Estimates, from a fitted model

# ML-estimated hardness [HV]; ML-estimated fusion temperature [K]; ML-estimated volume per atom V₀ [Å³]
lanthanum nickel germanide (LaNiGe2): 410 1596 19.23
HfTiNbVIn: 440 1679 18.41
La2Tl2GeSe6: 180 1151 29.0
intermetallic MoPt8: 200 1825 15.00
terbium titanium germanide (TbTi6Ge6): 800 1967 16.86
FeTlGeO4: 430 1209 15.69
Te3Fe2Ge7: 330 864 20.9
K2Er2P2O9: 470 1727 13.67
Ca1.96La0.04Ru: 180 1069 28.3
intermetallic Y6.3Yb0.2Sn2 [Cmmm, no. 65]: 220 1791 29.4
intermetallic Ti2NiGd [Amm2, no. 38]: 330 1298 18.99
Ti2Ge0.4Si0.6: 1300 2212 15.93
Rb2Sn(TbS3)2: 230 1371 27.6
erbium platinum germanide (ErPt2Ge): 450 1842 17.86
Ce2Zr2O7: 1200 2589 13.85
intermetallic Co8V: 330 1539 11.21
intermetallic ZrPd2In0.95Pt0.05: 410 1766 17.52
YTiMo: 290 1579 20.9
Ca0.694La0.306Fe0.67Pd0.33As2 [I4/mmm]: 470 1379 20.1
intermetallic Co0.85Rh0.15 [Fm-3m, no. 225]: 170 1645 11.66
hafnium tantalum boride (Hf0.2Ta0.8B2): 2600 3362 9.02
titanium vanadium carbide (Ti0.8V0.2C): 3300 3030 10.19
germanium carbide: 2500 2030 11.92
YPt4: 420 2173 17.46
DyLiSe3Sr [Pnma, no. 62]: 210 1618 25.1
intermetallic SmFe2Ga2: 480 1384 17.02
intermetallic Cd0.92Au0.08: 120 604 21.1
TbSbS: 280 1787 23.7
dysprosium iron germanide (DyFeGe): 572 1674 18.34
Ga6C3N2: 1200 1413 12.22
Ba4YB3O10: 534 1797 15.19
SnMnPtCoNi [Fm-3m, no. 225]: 310 1347 14.44